Within ML-r2SCAN meta-GGA, Si and Zr on each other's sites in ZrSi2 (P6/mmm) (charge: 0) is found to have an energy cost of swapping two nearby atoms of 3.84 eV.
a proustite Ag₃AsS₃(11-20) slab was studied in ML-r2SCAN+rVV10, where its E_vac − E_VBM equals 5.31 eV.
Within ML-r2SCAN meta-GGA, a ScCr₄SiW₂(102) slab (P4/mmm, tetragonal) is found to have a H adsorption energy (r2SCAN) of -1.13 eV.
Co₂NiAl (I4/mmm, tetragonal) was studied in ML-HSE06 hybrid DFT, where its estimated bandgap equals 0.00 eV.
Within ML-r2SCAN meta-GGA, a dilute Al impurity in fcc Ag is found to have an impurity solution energy relative to its pure element of -0.16 eV.
ZrNi₂Si₂ in contact with Si(111) was studied in ML-r2SCAN meta-GGA, where its interface energy equals 1.04 J/m2.
Interstitial Rh in RhF3 (Pnma) (in the growth that favours it most) was studied in ML-r2SCAN with HSE06 band edges (remark: further charges may be stable), where its defect formation energy with E_F halfway between the VBM and CBM equals 4.23 eV.
Within ML-r2SCAN with HSE06 band edges, I replacing S in CdBeS₂ (Pna2₁, orthorhombic) (at the allowed chemical potentials that minimize its formation energy) (remark: further charges may be stable) is found to have a defect formation energy with E_F halfway between the VBM and CBM of 1.22 eV.
Within ML-HSE06 hybrid DFT, O on P's site in InGaP2 (R3m) (remark: further charges may be stable) is found to have a trap level E_t − E_v (+/0) of 1.21 eV.
Pb₂₀.₆Nb₇.₉Hf₆.₇Bi₄.₄O₆₀.₄ glass was studied in ML-r2SCAN+rVV10 (remark: a learned potential made the glass), where its gravimetric density equals 7.75 g/cc.
Within ML-r2SCAN+D3, amorphous As8Si2Se90 (remark: a learned potential made the glass) is found to have a per-atom formation energy of 0.04 eV atom⁻¹.
Within ML-r2SCAN meta-GGA, Sr₈Mg₂AgIr₂ (C2/m, monoclinic) is found to have a G-modulus of 10.9 GPa.
Within ML-r2SCAN with HSE06 band edges, interstitial H in Zn2TiO4 (P4322) (in the growth that favours it most) (remark: further charges may be stable) is found to have a defect formation energy with E_F halfway between the VBM and CBM of 0.44 eV.
a CdCl₂(0001) (R-3m)/ScAlN₂(010) (Pmc2₁) [wurtzite (10-10)] stack, lattice match 2 was studied in ML-r2SCAN+rVV10 (remark: this method failed a lab check), where its work per unit area to separate the interface into two free surfaces equals 0.53 J/m2.
Pb₂Ti₃O₈ (C2/m, monoclinic) was studied in ML-r2SCAN+U+rVV10, where its ΔH_f equals -2.72 eV atom⁻¹.
LaPd₃ in contact with CdS(0001) was studied in ML-r2SCAN meta-GGA, where its interface energy equals -0.46 J/m2.